Surrogate-model predictions

Crystal, Symmetry, Case, Functional, Binding energy (positive if they attract) (Fermi level at mid-gap) [eV]
3C-silicon carbide, #216, complex of interstitial H and Mn replacing C, surrogate HSE, 0.76